Rough figures, taken from calculations and perturbed at random

4H-silicon carbide, As–B defect pair (As_Si–B_C) by approximate hybrid DFT (HSE06) => pair binding energy ((As_Si-B_C)¹⁺ from As_Si¹⁺ + B_C⁰, > 0 is attractive) 0.45 eV
monoclinic hafnia (P21/c, #14), Y–H defect pair (Y_Hf–H_i) by approximate hybrid DFT (HSE06) => pair binding energy (Fermi level in the middle of the gap, > 0 is attractive) 0.14 eV
β-gallium(III) oxide, Sn–O defect pair (Sn_Ga–O_i) by approximate hybrid DFT (HSE06) => pair binding energy ((Sn_Ga-O_i)¹⁻ from Sn_Ga¹⁺ + O_i²⁻, > 0 is attractive) 1.38 eV
monoclinic HZO (HfZrO4) (Pc, #7), Mg–vacancy defect pair (Mg_Hf–V_O), an ordered alloy by approximate hybrid DFT (HSE06) => pair binding energy ((Mg_Hf-V_O)⁴⁻ from Mg_Hf²⁻ + V_O²⁻, > 0 is attractive) -0.53 eV